Values estimated by a neural network (not first-principles results)

## In0.8125Ga0.1875Sb/In0.1875Al0.0625Ga0.75As0.375Sb0.625 on InP(001)
ML-HSE06+SOC results
remark: this method failed a lab check
valence band offset of In0.8125Ga0.1875Sb with respect to In0.1875Al0.0625Ga0.75As0.375Sb0.625: 0.54 eV

## In0.4375Al0.5625As0.25P0.75/GaAs0.875P0.125 on GaAs(001)
ML-HSE06+SOC results
remark: this method failed a lab check
valence band offset of In0.4375Al0.5625As0.25P0.75 with respect to GaAs0.875P0.125: -0.58 eV

## AlAsP (P fraction 0.4375)/In0.0625Al0.5Ga0.4375As0.375Sb0.625 heterojunction, strained to In0.5Al0.5As (001)
ML-HSE06+SOC results
remark: this method failed a lab check
valence band offset of AlAs0.5625P0.4375 with respect to In0.0625Al0.5Ga0.4375As0.375Sb0.625: -0.87 eV

## In0.75Al0.25As0.8125P0.1875/In0.25Al0.75As0.8125P0.1875 heterojunction, strained to GaAs (110)
ML-HSE06+SOC results
remark: this method failed a lab check
valence band offset of In0.75Al0.25As0.8125P0.1875 with respect to In0.25Al0.75As0.8125P0.1875: 0.47 eV

## In0.625Ga0.375As0.0625P0.9375/AlAsSb (Sb fraction 0.0625) heterojunction, strained to GaAs (110)
ML-HSE06+SOC results
remark: this method failed a lab check
valence band offset of In0.625Ga0.375As0.0625P0.9375 with respect to AlAs0.9375Sb0.0625: 0.03 eV

## In0.1875Al0.125Ga0.6875As/InGaP (In fraction 0.4375) heterojunction, strained to AlAs0.875Sb0.125 (001)
ML-HSE06+SOC results
remark: this method failed a lab check
valence band offset of In0.1875Al0.125Ga0.6875As with respect to In0.4375Ga0.5625P: 0.33 eV

## MgSTe (Te fraction 0.125)/Al0.5Ga0.5As0.6875Sb0.3125 heterojunction, strained to GaAs0.8125Sb0.1875 (110)
ML-HSE06+SOC results
remark: this method failed a lab check
valence band offset of MgS0.875Te0.125 with respect to Al0.5Ga0.5As0.6875Sb0.3125: -1.94 eV

## Si0.40625Ge0.59375/GaP on Si0.5Ge0.5(110)
ML-HSE06+SOC results
remark: this method failed a lab check
valence band offset of Si0.40625Ge0.59375 with respect to GaP: 0.65 eV

## Al0.25Ga0.75Sb/Al0.1875Ga0.8125Sb on InP0.5Sb0.5(001)
ML-HSE06+SOC results
remark: this method failed a lab check
valence band offset of Al0.25Ga0.75Sb with respect to Al0.1875Ga0.8125Sb: -0.03 eV

## InGaAs (In fraction 0.9375)/InGaAs (In fraction 0.4375) heterojunction, strained to InP (001)
ML-HSE06+SOC results
remark: this method failed a lab check
valence band offset of In0.9375Ga0.0625As with respect to In0.4375Ga0.5625As: 0.11 eV

## Al0.375Ga0.625Sb/In0.6875Al0.1875Ga0.125As on GaAs0.1875Sb0.8125(001)
ML-HSE06+SOC results
remark: this method failed a lab check
valence band offset of Al0.375Ga0.625Sb with respect to In0.6875Al0.1875Ga0.125As: 0.60 eV

## InAs0.4375P0.5625/In0.25Al0.75As0.875Sb0.125 on In0.375Al0.625As(001)
ML-HSE06+SOC results
remark: this method failed a lab check
valence band offset of InAs0.4375P0.5625 with respect to In0.25Al0.75As0.875Sb0.125: 0.07 eV

## GaAsSb (Sb fraction 0.5)/HgMgS (Hg fraction 0.5625) heterojunction, strained to InAs (001)
ML-HSE06+SOC results
remark: this method failed a lab check
valence band offset of GaAs0.5Sb0.5 with respect to Hg0.5625Mg0.4375S: 1.39 eV

## HgZnTe (Hg fraction 0.25)/GaSb heterojunction, strained to CdTe (001)
ML-HSE06+SOC results
remark: this method failed a lab check
valence band offset of Hg0.25Zn0.75Te with respect to GaSb: -0.53 eV

## Zn0.6875Mg0.3125S0.1875Se0.8125/ZnSSe (Se fraction 0.5625) heterojunction, strained to ZnTe (001)
ML-HSE06+SOC results
remark: this method failed a lab check
valence band offset of Zn0.6875Mg0.3125S0.1875Se0.8125 with respect to ZnS0.4375Se0.5625: -0.25 eV

## Ge/SiSn (Sn fraction 0.03125) heterojunction, strained to GaAs (110)
ML-HSE06+SOC results
remark: this method failed a lab check
valence band offset of Ge with respect to Si0.96875Sn0.03125: 0.54 eV

## Si0.03125Ge0.96875/Si0.9375Ge0.0625 on InP(001)
ML-HSE06+SOC results
remark: this method failed a lab check
valence band offset of Si0.03125Ge0.96875 with respect to Si0.9375Ge0.0625: 0.49 eV

## GaAs0.25P0.75/AlAs on InP(001)
ML-HSE06+SOC results
remark: this method failed a lab check
valence band offset of GaAs0.25P0.75 with respect to AlAs: 0.43 eV

## GeSn (Sn fraction 0.09375)/SiGe (Ge fraction 0.75) heterojunction, strained to GaAs (001)
ML-HSE06+SOC results
remark: this method failed a lab check
valence band offset of Ge0.90625Sn0.09375 with respect to Si0.25Ge0.75: 0.40 eV

## In0.125Al0.6875Ga0.1875N/InAlN (In fraction 0.1875) heterojunction, strained to GaN (0001)
ML-HSE06+SOC results
remark: this method failed a lab check
valence band offset of In0.125Al0.6875Ga0.1875N with respect to In0.1875Al0.8125N: -0.04 eV

## SiGe (Ge fraction 0.53125)/SiGe (Ge fraction 0.78125) heterojunction, strained to GaAs (110)
ML-HSE06+SOC results
remark: this method failed a lab check
valence band offset of Si0.46875Ge0.53125 with respect to Si0.21875Ge0.78125: -0.15 eV

## AlGaSb (Al fraction 0.5625)/In0.125Al0.8125Ga0.0625P heterojunction, strained to InAs (001)
ML-HSE06+SOC results
remark: this method failed a lab check
valence band offset of Al0.5625Ga0.4375Sb with respect to In0.125Al0.8125Ga0.0625P: 0.74 eV

## GeSn (Sn fraction 0.0625)/SiGe (Ge fraction 0.90625) heterojunction, strained to Si0.71875Ge0.28125 (001)
ML-HSE06+SOC results
remark: this method failed a lab check
valence band offset of Ge0.9375Sn0.0625 with respect to Si0.09375Ge0.90625: 0.24 eV

## Ge/Si0.1875Ge0.6875Sn0.125 heterojunction, strained to GaAs (110)
ML-HSE06+SOC results
remark: this method failed a lab check
valence band offset of Ge with respect to Si0.1875Ge0.6875Sn0.125: -0.10 eV